# Learned estimates of DFT results for materials that may not exist

Ta$_2$SeBr$_2$ (space group P6$_3$/mmc, hexagonal), (0001) slab / ML-r2SCAN+D4 / surface energy 0.14 J/m2
SrLaAuSi3 (space group Fmmm), (011) surface / ML-DFT-r2SCAN / work function 2.80 eV
cadmium diphosphide (CdP$_2$) (space group P6$_3$/mmc, hexagonal) / ML-DFT-r2SCAN / plasma frequency 2.39 eV
Fe$_2$InBr$_8$ (space group Cm, monoclinic) / ML-DFT-HSE06 / estimated band gap 1.51 eV
Ca$_3$CoSb$_3$ (space group Cmcm, orthorhombic) / ML-DFT-r2SCAN / formation energy -0.80 eV/atom
La$_4$Ag$_3$Cd (space group Pmm2, orthorhombic), neutral La monovacancy (VLa), under lanthanum-rich conditions / ML-DFT-r2SCAN / formation energy 1.87 eV
Fr$_2$Pt$_3$S$_4$ (space group Fmmm, orthorhombic) / ML-r2SCAN+rVV10 / bulk modulus 31.1 GPa
AgZn$_3$InO$_5$ (space group P1, triclinic), Ru incorporated on the In sublattice (RuIn) / an ML model of the study of a defect (r2SCAN, against HSE06's band edges) (remark: further charges may be stable) / defect's formation energy in mid-gap, under the growth that favours it 0.76 eV
Co$_2$MnSc (space group Fm$\bar{3}$m, cubic), (1 1 0) slab / ML-RPBE / adsorption energy of H by RPBE -0.87 eV
Mg$_2$Cu contact on GaN(10$\bar{1}$0) / ML-r2SCAN with HSE06 band edges (remark: this method failed a lab check) / electron barrier 1.31 eV
calcium monotelluride (CaTe) (space group Pnma, orthorhombic), paired Ca-on-Te and Te-on-Ca antisites, charge: 0 / ML-r2SCAN+rVV10 / energy to exchange two nearby atoms 8.57 eV
Sr$_3$BiAs (space group Pmmn, orthorhombic) / ML-DFT-r2SCAN / mean lattice thermal conductivity with one isotope of each element at 300 K by the Boltzmann equation in r2SCAN 0.83 W/(m K)
hexagonal TiB$_2$(0001) contact to trigonal Si$_3$N$_4$(10$\bar{1}$0) / ML-r2SCAN+rVV10 with HSE06 band edges (remark: this method failed a lab check) / electron barrier 3.66 eV
LaYH4 (space group R-3m) / ML-DFT-r2SCAN / shear modulus 45.5 GPa
SrWGe2O7 (space group C2) / ML-DFT-HSE06 / estimated band gap 1.60 eV
amorphous Ga43Ge39In18 oxide / ML-r2SCAN+rVV10 (remark: a learned potential made the glass) / formation energy -1.84 eV/atom